# Learned estimates of DFT results for known or invented materials

formula & space group & system & functional & remark & result \\
\hline
Mg$_2$V$_2$O$_7$ & #14 & Li on the Mg site & ML-r2SCAN with HSE06 band edges & further charges may be stable & transition level above valence band (0/-1) 1.2 eV \\
Ho$_3$CuSnS$_7$ & #173 & Ho hopping between interstitial positions, ion charge: 1, path: the easiest & ML-HSE06 on a learned potential's paths & - & migration barrier 1.5 eV \\
CsAsTeS$_2$ & #71 & at a temperature of 300 K & ML-r2SCAN+rVV10 & - & isotopically pure lattice thermal conductivity 0.5 W/(m K) \\
Na(MgH$_3$)B$_3$H$_8$ & #9 & - & ML-r2SCAN and r2SCAN+rVV10 & - & electronic permittivity 2.5 \\
PbHfO$_3$/BiIn$_{0.75}$Sc$_{0.25}$O$_3$ heterostructure on a (001) BaTiO$_3$ substrate & - & - & an ML model of a dielectric-dependent hybrid+SOC & this method failed a lab check & electron barrier from the first layer into the second 0.6 eV \\
Fe5CuGeO11 & Pm & - & ML-r2SCAN+U & - & predicted band gap 0.5 eV \\
Na$_2$SrThF$_8$ & #119 & - & ML-r2SCAN+U & - & predicted band gap 7.4 eV \\
Ba7Ni12B12 & R-3m & neutral B vacancy, B-rich & ML-r²SCAN & - & formation energy 1.8 eV \\